# Output of a DFT surrogate for possibly hypothetical materials (not simulated directly)

Ag in Fm-3m, dilute Nb solute by ML-r2SCAN -> heat of solution ΔH_sol from the pure element 1.8 eV